- amorphous La64Si27Ti9 oxide: an ML model of a learned potential density 5.22 g/cm³
- zinc-blende magnesium sulfide, point defect Ni(Mg): ML-r2SCAN with HSE06 band edges (remark: further charges may be stable) transition level above valence band (0/-1) 3.33 eV
- LiTiVO4 [Imma]: ML-r2SCANh (remark: without LO-TO splitting) highest zone-center phonon 715 cm⁻¹
- MnTc₂Y(041) [Cmcm]: ML-r2SCAN meta-GGA work function 3.37 eV
- glassy PbBOx (Pb:B = 73:27): ML-r2SCAN+rVV10 (remark: a learned potential made the glass) formation energy -1.65 eV/atom
- Mg₃MnRh₄ [Pmmm]: ML-r2SCAN meta-GGA bulk modulus 138 GPa
- CsIn₂Sn₂Br₇ [Imm2]: ML-r2SCAN and r2SCAN+rVV10 electronic permittivity 5.62
- La₂BiO₂ (101)/SrGa₂Te₄ (010): ML-r2SCAN+rVV10 (remark: this method failed a lab check) work of separation 0.79 J/m²
- P₃Sn₄S₂ [P3m1]: ML-r2SCAN+rVV10 plasma frequency 2.43 eV
- LuScAl₂O₆ [Pmn2₁]: ML-r2SCAN, quasi-harmonic to first order mean linear thermal expansion at 300 K by r2SCAN 7.0 10⁻⁶/K
- glassy AlSiTiOx (Al:Si:Ti = 54:43:3): ML-r2SCAN meta-GGA (remark: a learned potential made the glass) predicted gap with tail states 3.48 eV
- Sc₃Zn₂Pd₃ [P2₁/m]: ML-r2SCAN meta-GGA formation energy -0.71 eV per atom